Machine-learning estimates, not calculations

According to estimated HSE, Sc$_\text{Ga}$–C$_\text{i}$ in gallium mononitride (remark: shallow levels aren't counted) has a trap level E$_{t}$ − E$_{v}$ (+1/0) of 1.79 eV.
At the estimated HSE level, O$_\text{Si}$–Pd$_\text{Si}$ in elemental silicon (remark: shallow levels aren't counted) shows a trap level E$_{t}$ − E$_{v}$ (+2/+1) of 0.09 eV.
At the estimated HSE level, Ba$_\text{Zr}$–W$_\text{Zr}$ in baddeleyite (zirconium(IV) oxide) (remark: shallow levels aren't counted) shows a trap level E$_{t}$ − E$_{v}$ (0/-1) of 3.44 eV.
At the ML-predicted HSE level, Be$_\text{Hf}$–Y$_\text{Hf}$ in monoclinic hafnium(IV) oxide (remark: shallow levels aren't counted) shows a trap level E$_{t}$ − E$_{v}$ (+1/0) of 0.62 eV.
According to ML-HSE, Si$_\text{Zr}$–Zn$_\text{Hf}$ in monoclinic hafnium zirconate in Pc, No. 7 (ordered alloy) (remark: shallow levels aren't counted) has a trap level E$_{t}$ − E$_{v}$ (-1/-2) of 1.38 eV.
According to ML-estimated HSE, Fe$_\text{Al}$–P$_\text{Al}$ in sapphire (aluminum(III) oxide) (remark: shallow levels aren't counted) has a trap level E$_{t}$ − E$_{v}$ (+1/-1) of 5.2 eV.